Estimates, from a fitted model

# ML-estimated band gap [eV]; ML-estimated Young's modulus [gigapascals]; ML-estimated formation enthalpy [eV/at.]; ML-estimated highest phonon frequency [cm⁻¹]; ML-estimated Debye θ [K]
Ba3SmLaS6 = 2.7, 69, -2.40, 315, 240
Cr₂LuO₄ = 2.6, 209, -2.87, 713, 480
KBaP [P63/mmc] = 1.4, 35.8, -0.88, 212, 210
KBaNd5O9 = 4.6, 129, -3.42, 607, 350
Ga₂BaSiSe₆ = 2.8, 53, -1.09, 447, 220
trigonal Mg₃.₄₉Y₀.₀₁Sb₁.₉Ge₀.₁ [P3̄m1] = 0.78, 45.6, -0.47, 258, 250
SnAg₂BeSe₄ = 1.6, 48.8, -0.42, 486, 200
Ag₂Sn₃Ge₂Se₈ = 1.2, 38.8, -0.33, 248, 170